# Output of a DFT surrogate for possibly hypothetical materials (not simulated directly)

crystal  space group  case  method  remark  result
Si$_{28.3}$Sc$_{5.9}$Ta$_{2.6}$O$_{46.2}$N$_{17.1}$ glass  -  -  ML-r2SCAN  a learned potential made the glass  estimated E$_g$ including tail states 3.06 eV
SrMg(111) (Pm$\bar{3}$m) on SrRuO$_3$(100) (Pnma)  -  -  ML-r2SCAN+rVV10  this method failed a lab check  W$_{sep}$ 3.42 J/m2
Re  Im-3m  dilute Hf solute  ML-r2SCAN  -  heat of solution with respect to the pure elemental solute -0.58 eV
FeRu deposited on HfSiO$_4$, with 4.5 interfacial O atoms per nm²  -  -  ML-r2SCAN  a learned potential made the glass; this method failed a lab check  effective metal work function 5.16 eV
Hf(0001) on Sc2O3(110) (bixbyite structure)  -  -  ML-r2SCAN+rVV10 with HSE06 band edges  -  φ$_{Bn}$ 1.19 eV
BaB$_2$S$_4$  P2$_1$/c, no. 14  neutral Ba monovacancy (VBa), barium-rich environment  ML-r2SCAN  -  E$_f$ 7.37 eV
Hf$_{24.08}$Ta$_{7.38}$Zr$_{0.64}$O$_{67.9}$ glass  -  -  ML-r2SCAN with HSE06's shift  a learned potential made the glass; this method failed a lab check  estimated Tauc gap 4.98 eV
HfNi (100) surface  Pm$\bar{3}$m, no. 221  -  ML-r2SCAN  -  WF 4.40 eV
L12 WCo$_3$  -  -  ML-r2SCAN  -  bulk modulus 286 GPa
Rb4Re2O9  P1  -  ML-r2SCAN+rVV10  -  isotropic average of the lattice thermal conductivity tensor at 300 K without isotopic disorder (phonon Boltzmann equation, r2SCAN meta-GGA) 0.50 W m-1 K-1
amorphous Nb0.7Zr0.3O2.35 on 4H-SiC  -  -  ML-r2SCAN with hybrid band edges  a learned potential made the glass; this method failed a lab check  ΔE$_c$ (Nb$_{0.7}$Zr$_{0.3}$O$_{2.35}$ relative to 4H-SiC) -0.15 eV
LaGa$_x$Sc$_{1-x}$O$_3$ (x = 0.5)/CaZr$_x$Sn$_{1-x}$O$_3$ (x = 0.25) heterostructure, coherently strained to (001)-oriented Sr$_{0.5}$Ca$_{0.5}$HfO$_3$  -  -  an ML model of a dielectric-dependent hybrid + spin-orbit coupling  this method failed a lab check  ΔE$_v$ (LaGa$_{0.5}$Sc$_{0.5}$O$_3$ relative to CaZr$_{0.25}$Sn$_{0.75}$O$_3$) 0.70 eV
InFe$_2$Ni$_2$Pd$_5$N$_2$ (001) surface  Fddd, no. 70  -  an ML model of the study of adsorption in HSE06 (starting from r2SCAN's structures)  -  DFT-HSE06 adsorption energy of atomic oxygen 1.33 eV
AgNi$_3$Zr$_3$F$_{20}$  P6$_3$/m, no. 176  -  ML-r2SCAN  -  ΔH$_f$ -3.12 eV per atom
Ta$_{20.7}$Mg$_8$Y$_{4.7}$O$_{66.7}$ glass  -  -  ML-r2SCAN  a learned potential made the glass  formation energy -3.02 eV per atom
Ti8BeB15  Pmm2  -  ML-r2SCAN+rVV10  -  shear modulus μ 249 GPa
CuTiSnS4  Imma  (103) surface  ML-r2SCAN  -  surface energy 0.40 J/m2
HfOs/Si(100) Schottky junction  -  -  ML-r2SCAN with HSE06 band edges  this method failed a lab check  φ$_{Bn}$ 0.29 eV
antifluorite magnesium methanide (110) surface  -  from the bulk band edges  ML-HSE06  -  ionization potential 4.14 eV
YZn$_3$/AlGaAs$_2$(001) Schottky junction  -  -  ML-r2SCAN with HSE06 band edges  this method failed a lab check  φ$_{Bn}$ 0.59 eV
Zn$_4$MnS$_4$Se  I$\bar{4}$, no. 82  at T = 300 K  ML-r2SCAN+rVV10  -  isotopically pure lattice thermal conductivity 18.3 W m-1 K-1
LuFe$_4$P$_2$  P4$_2$/mnm, no. 136  -  ML-PBEsol  -  bulk modulus 207 GPa
SrCd(CO$_3$)$_2$ (10$\bar{1}$4) surface  R$\bar{3}$, no. 148  -  ML-r2SCAN  -  ionization potential 6.13 eV
boron(III) fluoride (210) surface  Pm$\bar{3}$m, no. 221  from the bulk band edges  ML-HSE06  -  ionization potential 11.94 eV